Machine-learning estimates, not calculations

surrogate HSE run on α-Al2O3 (space group R-3c), Ag on Al's site next to interstitial Fe (remark: shallow levels aren't counted) finished: (2+/1+) charge transition level below the CBM = 6.97 eV
estimated HSE run on orthorhombic HfO2 (space group Pca2_1, No. 29), K–vacancy defect pair (K_Hf–v_Hf) finished: pairing energy (positive = bound) for (K_Hf–v_Hf)^{1-} formed from K_Hf^{1-} + v_Hf^{0} = 2.31 eV
ML-HSE run on A-type La2O3, Mg–Cl defect pair (Mg_La–Cl_i) finished: pairing energy (positive = bound) for (Mg_La–Cl_i)^{0} formed from Mg_La^{1-} + Cl_i^{1+} = 0.79 eV
ML-estimated HSE run on diamond (C), Mn on C's site next to interstitial H (remark: shallow levels aren't counted) finished: (0/1-) charge transition level above the VBM = 4.63 eV